Machine-learning estimates, not calculations

As on C's site next to Au on C's site in 4H-SiC (space group P63mc) was studied in estimated HSE, where its association energy (positive means attraction) for neutral pair from neutral constituents equals 2.17 eV.
Interstitial N paired with interstitial F in diamond cubic Si (space group Fd3̄m) was studied in estimated HSE, where its association energy (positive means attraction) for Fᵢ[1+] + Nᵢ[1-] → (Fᵢ-Nᵢ)[0] equals 2.15 eV.